Estimates, from a fitted model

# ML-estimated Debye temperature Θ_D [kelvin]; ML-estimated enthalpy of formation ΔH_f [eV/at.]; ML-estimated bulk modulus B [GPa]
Ce0.9La0.1V2 (#227), 187, 0.02, 75
Zr3Pt, 238, -0.68, 133
Nb0.19Mo0.81, 424, -0.07, 245
Mg3V8As6Rh7, 324, -0.57, 156
Tl2Co3, 209, 0.22, 86
Sm2Nb, 179, 0.03, 53
EuNiPt3 (#107), 235, -0.61, 152
BiS0.6IO0.4, 136, -0.62, 28.6
GdCu2Bi2Se2O4, 232, -1.49, 65
Zn0.7Be0.3TiNi2Sb2, 335, -0.50, 106
Zr2LaBi3, 202, -0.79, 76
HY2RuO6, 453, -2.56, 138
SmSn4Ni, 242, -0.48, 76
Ge2Sn (Pbcn), 282, 0.03, 64
B2C, 1372, -0.13, 205
Ba2Cu2Fe(SeO)2, 234, -1.60, 67
Nb0.18Ti0.82Se2, 231, -1.16, 41.1
Ni2TaTe, 200, -0.32, 115
F2 (#194), 156, -0.22, 3.87
Sc2Si5I3, 258, -0.64, 32.1
Al2BaSb2, 239, -0.61, 43.9
BaTa3Nd11ZnO26, 388, -3.52, 138
Ti3Si0.5C0.5, 464, -0.56, 139
Tm2Zn5Pb, 257, -0.42, 76
PrAgO2, 250, -2.35, 97
Ir0.81Rh0.09Sb0.84Se, 305, -0.56, 144
ZrP1.51S0.49, 478, -1.29, 135
Lu0.43Tm0.57VO4, 412, -3.15, 141
Lu3TiCl9, 187, -2.33, 26.6
MgSb2S4, 223, -0.67, 28.4
CdSbS, 187, -0.38, 39.8
MnNiSb3, 240, -0.21, 73